Surrogate-model predictions

diamond cubic Si (Fd-3m), substitutional Zn on the Si site with Ag at a site normally held by Si as its nearest neighbour by ML-predicted HSE06 -> E_B (neutral) 1.8 eV
monoclinic HfO2, N on O's site next to interstitial Fe by ML-predicted HSE06 -> complex binding energy, N_O(-1) + Fe_i(+1) → N_O–Fe_i(0) 0.58 eV
wurtzite GaN, vacancy of N next to interstitial Be by estimated HSE06 (remark: shallow levels aren't counted) -> transition level above valence band (+3/+1) 1.56 eV
ZrO2 (P42/nmc), indium hopping via vacancies, tetragonal, on Zr's site, paired with a vacancy of Zr, charge -5 by estimated r2SCAN -> diffusion barrier 2.7 eV
germanium, nearest-neighbour configuration of In at a site normally held by Ge and the Te_Ge substitutional defect by surrogate HSE06 -> energy gain upon In_Ge(-1) + Te_Ge(+2) → In_Ge–Te_Ge(+1) 0.89 eV
α-Al2O3, chlorine atom occupying an oxygen site next to a Na_i interstitial by ML-estimated HSE06 -> association energy for Cl_O(+1) + Na_i(+1) → Cl_O–Na_i(+2) -0.17 eV
bixbyite In2O3 (Ia-3), Ge on In's site next to Sr on In's site by estimated HSE06 -> binding energy, neutral complex from neutral partners 2.62 eV
MgO (Fm-3m), 0 state of the Sn interstitial, rock-salt by ML-estimated r2SCAN -> hopping barrier for long-range diffusion 0.62 eV
4H-SiC, B at a site normally held by Si adjacent to one Co atom in place of a host Si atom by ML-estimated HSE06 (remark: shallow levels aren't counted) -> transition level below conduction band (-1/-2) 1.41 eV
2H-AlN, Cd substituting for Al next to a N interstitial by estimated HSE06 -> binding energy (positive if they attract) (Cd_Al(-1) + N_i(+1) → Cd_Al–N_i(0)) 0.9 eV
InP (F-43m), interstitial Nb in the +2 charge state, zinc-blende by ML-HSE06 -> migration energy 1.57 eV
2H-MoS2 (P63/mmc), N substituting for S beside Fe on the Mo site by ML-predicted HSE06 -> equilibrium binding energy at mid-gap 0.02 eV
zinc-blende GaP, Sr_Ga-Cu_i pair by estimated HSE06 -> defect-pair binding energy for Sr_Ga(0) + Cu_i(+1) → Sr_Ga–Cu_i(+1) 0.48 eV
zinc-blende ZnS (F-43m), substitutional N on the S site with the Ag-on-Zn substitution as its nearest neighbour by surrogate HSE06 -> complex binding energy for total charge 0 0.8 eV
hafnon, HfSiO4, Al_Si-S_O pair by ML-estimated HSE06 (remark: shallow levels aren't counted) -> transition level below conduction band (+5/+3) 6.6 eV
alpha-quartz GeO2 (P3121), Hf_Ge-Te_O pair by ML-predicted HSE06 (remark: shallow levels aren't counted) -> +3/+2 thermodynamic level (from VBM) 0.67 eV
beta-Ga2O3, Ge on Ga's site next to Te on O's site by estimated HSE06 -> complex binding energy, Ge_Ga(+1) + Te_O(+4) → Ge_Ga–Te_O(+5) -1.43 eV
In0.5Ga0.5As, with In and Ga in alternate (001) planes (the real alloy is mostly random), nearest-neighbour pair of a single Zn atom replacing Ga and substitutional P on the Ga site by ML-predicted HSE06 -> binding energy evaluated at the valence band's top 0.56 eV
bulk 2H-WS2, Al on the W sublattice immediately neighbouring one F atom in place of a host S atom by ML-predicted HSE06 (remark: shallow levels aren't counted) -> transition level above valence band (0/-1) 0.02 eV
α-quartz SiO2, P at a site normally held by Si in the first coordination shell of Be at a site normally held by Si by ML-predicted HSE06 (remark: shallow levels aren't counted) -> transition level for -1/-3 relative to the VBM 7.64 eV
rhombohedral perovskite lanthanum aluminate, Si substitutional on O paired with vanadium at an interstitial site by surrogate HSE -> binding energy (positive if they attract) (Si_O(+1) + vanadium_i(+2) → Si_O–vanadium_i(+3)) 1.42 eV
CdTe (F-43m), Si_int in the +2 charge state, zinc-blende by estimated r2SCAN -> hopping barrier for long-range diffusion 0.67 eV
Hf0.5Zr0.5O2 in hafnia's polar orthorhombic form, with Hf and Zr in alternate (001) planes, Re_Zr-Zn_Hf pair by surrogate HSE06 -> binding energy when E_F lies at mid-gap 1.03 eV
garnet Y3Al5O12, +1 state of interstitial Nb atoms by estimated r2SCAN -> migration barrier 1.17 eV
diamond, extra K atom between lattice sites as a nearest neighbour of the Fe_C substitutional defect by estimated HSE06 -> pair binding energy at total charge +1 0.83 eV
zircon, ZrSiO4, Ag at a Si site paired with a Sn_Si substitution by ML-predicted HSE06 -> binding energy (attraction positive) for Ag_Si(-3) + Sn_Si(0) → Ag_Si–Sn_Si(-3) 0.03 eV
hexagonal La2O3, Na-on-La substitution paired with Ca occupying one La site at nearest-neighbour distance by surrogate HSE06 (remark: shallow levels aren't counted) -> -1/-3 thermodynamic level (from VBM) 1.37 eV
bulk 2H-WSe2, Ca at a W site next to P on the Se site by ML-predicted HSE06 -> charge-neutral pair binding energy 0.76 eV
β-Si3N4, Li_Si-Sn_Si complex by estimated HSE06 -> binding energy for Li_Si(-3) + Sn_Si(-2) → Li_Si–Sn_Si(-5) -1.83 eV
YOF (R-3m), interstitial Be [+2], rhombohedral by ML-estimated r2SCAN -> migration energy 1.11 eV